Machine-learning estimates, not calculations

1. F-43m VFeSb(110) on Pm-3m CsAu(110): ML-r²SCAN+rVV10 work of separation 1.39 J/m²
2. Ti(0001) on Zr-ended Zr2SnC(0001) (211 MAX structure): ML-r²SCAN+rVV10 (remark: this method has passed no lab check, and failed one on pairs that react) work of separation 3.91 J/m²